| crystal | space group | method | modulus of elasticity in shear [GPa] |
|---|---|---|---|
| Ba4GaI3 | #13 | ML-r2SCAN+rVV10 | 10.5 |
| Sc5Ga3SiNi3Ag | #164 | ML-r2SCAN | 54 |
| ScHfAg4 | #123 | ML-r2SCAN | 42.9 |
| Ca2MnAl7 | #115 | ML-r2SCAN | 37.0 |
| Ba4RhAu | C2/c | ML-r2SCAN+rVV10 | 6.9 |
| La9In16Ga3Cu4 | #123 | ML-r2SCAN | 35.7 |
| Zr5Sc2ZnGa3Fe13 | #55 | ML-r2SCAN | 59 |
| Na3In2CrO6 | #173 | ML-r2SCAN+U | 60 |
| HoZn2Si | #123 | ML-r2SCAN | 61 |
| LiInSi | #216 | ML-r2SCAN | 43.2 |
| LaZr4Cu3Se11 | #166 | ML-r2SCAN | 24.1 |
| Ca2BeAl3GaRu5 | #146 | ML-r2SCAN | 43.7 |
| Ta8RuSi3 | Amm2 | ML-PBEsol | 117 |
| AgMgAlS3 | #20 | ML-r2SCAN | 20.4 |
| Ge4Sb9Pt3Se14 | P63/m | ML-r2SCAN+rVV10 | 18.2 |
| Ca2Pd2Ag3 | #12 | ML-r2SCAN | 25.1 |
| Rb2Sc2As2O | #139 | ML-r2SCAN+rVV10 | 28.8 |
| ScV2CrFe2 | #147 | ML-r2SCAN | 66 |
| GeSb2 | R-3m | ML-r2SCAN+rVV10 | 20.8 |
| Y4W4C7 | #160 | ML-r2SCAN | 135 |
| Mg4Si10O23F2 | P21212 | ML-r2SCAN | 35.0 |
| Li3Y3ZrSe8 | #166 | ML-r2SCAN | 25.1 |
| Cd15PdS15 | Ama2 | ML-r2SCAN | 16.8 |
| Mo6IrGe | #10 | ML-r2SCAN | 116 |